Predictions of a model fitted to DFT for possibly hypothetical materials.

| compound | symmetry | method | r2SCAN-calculated ε_inf |
|---|---|---|---|
| C26H31NO4 | P1 | ML-DFT-r2SCAN | 2.64 |